Estimated by a model fitted to DFT

crystal; theory; remark; work of separation [J/m²]
film of Pd3Sn(100) [Pm-3m] on LiI(100) [Fm-3m]; ML-predicted r²SCAN+rVV10; this method failed a lab check: work of separation; 1.04
film of PdSi(011) [Pnma] on SrO(100) [Fm-3m]; ML-predicted r²SCAN+rVV10; this method failed a lab check: work of separation; 1.49
film of ZnF2(110) [P42/mnm] on BAsO4(100) [I-4]; ML-predicted r²SCAN+rVV10; -; 0.4
I4/mmm TiAl3(101) on P4/n SrBr2(100); ML-predicted r²SCAN+rVV10; this method failed a lab check: work of separation; 0.64
film of VIr3(111) [Pm-3m] on GaN(10-10) [P63mc]; ML-predicted r²SCAN+rVV10; this method failed a lab check: work of separation; 2.67
P6322 Ni3N(0001) on P41212 TeO2(100); ML-predicted r²SCAN+rVV10; this method failed a lab check: work of separation; 1.41
film of Ta4N5(001) [I4/m] on Nb2Se3(10-1) [P21/m]; ML-predicted r²SCAN+rVV10; -; 1.14
film of HgCdO2(100) [C2/m] on Sr3SiO5(101) [P4/ncc]; ML-predicted r²SCAN+rVV10; -; 1.33